Task: estimate the ML-r2SCAN+rVV10 with HSE06 band edges result for the Al2SiO5(001)/rhodium(111) interface.
Answer: Φ_Bn 3.97 eV

Task: estimate the ML-r2SCAN+rVV10 with HSE06 band edges result for the bismuth oxide (010)/nickel(111) interface.
Answer: Φ_Bn 1.27 eV

Task: estimate the ML-r2SCAN+rVV10 with HSE06 band edges result for CoAl(110) on Y2SiO5(001) (X2 oxyorthosilicate structure).
Answer: Φ_Bn 3.15 eV

Q: What does ML-r2SCAN+rVV10 with HSE06 band edges give for the tin dioxide (101)/indium(101) interface?
A: The Φ_Bn is -0.29 eV.

Task: estimate the ML-r2SCAN+rVV10 with HSE06 band edges result for the lanthanum aluminate (10−10)/ruthenium(0001) interface.
Answer: Φ_Bn 2.08 eV

Task: estimate the ML-r2SCAN+rVV10 with HSE06 band edges result for the scandium oxide (110)/lithium(110) interface.
Answer: Φ_Bn 1.05 eV

Q: What does ML-r2SCAN+rVV10 with HSE06 band edges give for the Hf-ended strontium hafnate (010)/cobalt(0001) interface?
A: The Φ_Bn is 2.58 eV.

Task: estimate the ML-r2SCAN+rVV10 with HSE06 band edges result for the magnesium aluminate (001)/molybdenum(110) interface.
Answer: Φ_Bn 2.84 eV

Q: What does ML-r2SCAN+rVV10 with HSE06 band edges give for the lithium tantalate (10−10)/nickel(001) interface?
A: The Φ_Bn is 1.47 eV.

Task: estimate the ML-r2SCAN+rVV10 with HSE06 band edges result for TiN(001) on AlF3(10−10) (rhombohedral trifluoride structure).
Answer: Φ_Bn 1.82 eV

Q: What does ML-r2SCAN+rVV10 with HSE06 band edges give for the baddeleyite-structured zirconia(111)/antimony(0001) interface?
A: The Φ_Bn is 1.63 eV.

Task: estimate the ML-r2SCAN+rVV10 with HSE06 band edges result for Sb(0001) on TiO2-ended BaTiO3(001) (cubic perovskite structure).
Answer: Φ_Bn 0.55 eV